Learned estimates of DFT results for materials that may not exist (not simulated directly)

According to ML-r²SCAN+rVV10, melt-quenched amorphous Se0.54Ga0.33Si0.13 (remark: a learned potential made the glass) has a density of 4.41 g/cm³. At the ML-r²SCAN+rVV10 level, melt-quenched amorphous Te0.5Se0.26Ge0.24 (remark: a learned potential made the glass) shows a density of 5.01 g/cm³.